Predictions of a model fitted to DFT for materials that may not exist

We ran ML-DFT-r2SCAN on a neutral missing In atom (VIn) in InAu4Ca2Si3 [P-4m2] (In-rich conditions) and found that its E_form is 0.9 eV.

We ran ML-r²SCAN+U on a neutral missing O atom (Va_O) in V3CdO8 [Iba2] (O-rich conditions) and found that its E_form is 2.8 eV.

We ran ML-DFT-r2SCAN on a neutral missing O atom (VO) in SnNb2O6 [Pa-3] (O-rich conditions) and found that its E_form is 5.1 eV.

When a neutral missing Ni atom (VNi) in Cu5Ni4 [I4/mmm] (Ni-rich conditions) is calculated with ML-DFT-r2SCAN, the E_form is 1.2 eV.

We ran ML-DFT-r2SCAN on a neutral missing Mo atom (VMo) in Mo6LaTe8 [R-3] (Mo-rich conditions) and found that its E_form is 1.8 eV.

We ran ML-DFT-r2SCAN on a neutral missing Cu atom (VCu) in Au7Cu2 [P-31m] (Cu-rich conditions) and found that its E_form is 0.3 eV.

We ran ML-DFT-r2SCAN on a neutral missing O atom (VO) in Pa2Sr2O7 [Cmmm] (O-rich conditions) and found that its E_form is 6.1 eV.

We ran ML-r²SCAN+U on a neutral missing O atom (VO) in CoCu2TeO6 [C2/c] (O-rich conditions) and found that its E_form is 2.2 eV.

We ran ML-DFT-r2SCAN on a neutral missing Cu atom (VCu) in In2Cu2Ba [Pnma] (Cu-rich conditions) and found that its E_form is 0.3 eV.

When a neutral S vacancy in SiOsS2 [Pnma] (S-rich) is calculated with ML-r²SCAN+rVV10, the E_form is 3.6 eV.

We ran ML-DFT-r2SCAN on a neutral missing In atom (VIn) in In9Ir2Sr [P6/mmm] (In-rich conditions) and found that its E_form is 0.9 eV.

When a neutral missing Sc atom (VSc) in Sc2GeSe5 [Pbca] (Sc-rich conditions) is calculated with ML-r²SCAN+rVV10, the E_form is 6.9 eV.

When a neutral missing N atom (VN) in Ru3CaN9 [P2_1/m] (N-rich conditions) is calculated with ML-DFT-r2SCAN, the E_form is 0.0 eV.

We ran ML-DFT-r2SCAN on a neutral missing O atom (VO) in Sc2Ra3O5F2 [I4/mmm] (O-rich conditions) and found that its E_form is 6.7 eV.

When a neutral Al vacancy in Y2HfAl9 [P4/mmm] (Al-rich) is calculated with ML-DFT-r2SCAN, the E_form is 1.3 eV.

When a neutral O vacancy in B2O3 [Ia-3] (O-rich) is calculated with ML-DFT-r2SCAN, the E_form is 5.9 eV.

When a neutral Mg vacancy in MgSnSb2 [I-42d] (Mg-rich) is calculated with ML-r²SCAN+rVV10, the E_form is 2.5 eV.

We ran ML-DFT-r2SCAN on a neutral missing Fe atom (VFe) in Ru2Mo3Ni9Fe12Y8 [P3m1] (Fe-rich conditions) and found that its E_form is 1.2 eV.

We ran ML-r²SCAN+rVV10 on a neutral missing O atom (VO) in BaGeO2 [P1] (O-rich conditions) and found that its E_form is 4.1 eV.

We ran ML-r²SCAN+rVV10 on a neutral Ca vacancy in CaCd4S5 [R3m] (Ca-rich) and found that its E_form is 7.0 eV.

When a neutral N vacancy in Ti8N5 [C2/m] (N-rich) is calculated with ML-DFT-r2SCAN, the E_form is 3.9 eV.

We ran ML-DFT-r2SCAN on a neutral missing Mo atom (VMo) in MoYN2 [Pnma] (Mo-rich conditions) and found that its E_form is 2.6 eV.

We ran ML-DFT-r2SCAN on a neutral missing Nb atom (VNb) in Au2Mo7GaNb4 [C2/m] (Nb-rich conditions) and found that its E_form is 2.6 eV.

When a neutral missing S atom (VS) in Si6SnGe13S15 [R-3m] (S-rich conditions) is calculated with ML-DFT-r2SCAN, the E_form is 2.4 eV.